Machine-learning estimates, not calculations

## film of ZrB12 (111) on Ag3Sn (100)
estimated r2SCAN+rVV10 results
work of separation: 2.05 J/m²

## film of InNbO4 (010) on ZnPtF6 (01-12)
estimated r2SCAN+rVV10 results
work of separation: 0.89 J/m²

## Fm-3m Yb(111) on Im-3m K(111)
estimated r2SCAN+rVV10 results
work of separation: 0.58 J/m²

## film of Ti2AlN (0001) on Hf2Ge (101)
estimated r2SCAN+rVV10 results
work of separation: 3.76 J/m²

## film of Zn (0001) on SrSe (100)
estimated r2SCAN+rVV10 results
remark: this method failed a lab check: work of separation
work of separation: 0.66 J/m²

## film of Cu2SnTe3 (010) on monoclinic Ga2O3 (100)
estimated r2SCAN+rVV10 results
remark: this method failed a lab check: work of separation
work of separation: 0.31 J/m²

## film of SrSn (010) on AlSb (111)B
estimated r2SCAN+rVV10 results
remark: this method failed a lab check: work of separation
work of separation: 1.05 J/m²

## film of Co2B (211) on Ga2Se3 (010)
estimated r2SCAN+rVV10 results
remark: this method failed a lab check: work of separation
work of separation: 1.46 J/m²

## Fm-3m SrTe(100) on Fd-3m Si(111)
estimated r2SCAN+rVV10 results
work of separation: 0.94 J/m²

## P63/mmc Ti2GaC(0001) on P21/m V2O5(001)
estimated r2SCAN+rVV10 results
remark: this method failed a lab check: work of separation
work of separation: 5.12 J/m²

## Mo(110) on Ta3N5(011) (pseudobrookite structure)
estimated r2SCAN+rVV10 results
remark: this method failed its lab check
work of separation: 2.46 J/m²

## film of Ag (111) on HfS3 (001)
estimated r2SCAN+rVV10 results
remark: this method failed a lab check: work of separation
work of separation: 0.67 J/m²

## Fd-3m Pd13Te3(111) on P6/mmm TiB2(0001)
estimated r2SCAN+rVV10 results
work of separation: 4.77 J/m²

## film of BaPd (010) on MgV2O6 (001)
estimated r2SCAN+rVV10 results
remark: this method failed a lab check: work of separation
work of separation: 1.39 J/m²

## film of Tl (0001) on NbIr3 (111)
estimated r2SCAN+rVV10 results
work of separation: 2.32 J/m²

## Rh (001)–Ni2Si (100) interface
estimated r2SCAN+rVV10 results
remark: this method has passed no lab check, and failed one on pairs that react
work of separation: 4.39 J/m²

## film of RbLaO2 (0001) on PbTi3O7 (101)
estimated r2SCAN+rVV10 results
work of separation: 0.4 J/m²

## film of Sc3InN (110) on MgB2 (10-11)
estimated r2SCAN+rVV10 results
work of separation: 2.02 J/m²

## P6/mmm LaGa2(0001) on P63mc CdSe(11-20)
estimated r2SCAN+rVV10 results
remark: this method failed a lab check: work of separation
work of separation: 1.83 J/m²

## film of NbRh3 (110) on LaZn5 (0001)
estimated r2SCAN+rVV10 results
work of separation: 3.92 J/m²

## film of HoTe (100) on YB2 (10-11)
estimated r2SCAN+rVV10 results
work of separation: 1.45 J/m²

## Pnma FeB(210) on Im-3m Na(100)
estimated r2SCAN+rVV10 results
work of separation: 1.23 J/m²

## film of ZrPtGe (100) on TiRu (100)
estimated r2SCAN+rVV10 results
work of separation: 4.54 J/m²

## film of Pt2Si (112) on cubic GaN (110)
estimated r2SCAN+rVV10 results
remark: this method failed a lab check: work of separation
work of separation: 2.19 J/m²

## film of Pt2B (0001) on VB (010)
estimated r2SCAN+rVV10 results
work of separation: 4.7 J/m²

## film of AgScSe2 (0001) on GaAs (111)A
estimated r2SCAN+rVV10 results
work of separation: 1.11 J/m²

## film of Ti (10-10) on NaH (100)
estimated r2SCAN+rVV10 results
remark: this method failed a lab check: work of separation
work of separation: 1.21 J/m²

## film of ScSb (100) on BaMg2Bi2 (0001)
estimated r2SCAN+rVV10 results
remark: this method failed a lab check: work of separation
work of separation: 0.85 J/m²

## film of Al (100) on SmSF (001)
estimated r2SCAN+rVV10 results
remark: this method failed a lab check: work of separation
work of separation: 1.01 J/m²

## film of Sb (0001) on SrAgP (0001)
estimated r2SCAN+rVV10 results
remark: this method failed a lab check: work of separation
work of separation: 0.77 J/m²

## Al(111) on Si-ended La2SiO5(010) (X1 oxyorthosilicate structure)
estimated r2SCAN+rVV10 results
remark: this method failed a lab check: a work of adhesion's change between two substrates
work of separation: 1.04 J/m²

## P63/mmc PtSn(10-10) on P4/mmm FePt(100)
estimated r2SCAN+rVV10 results
work of separation: 2.67 J/m²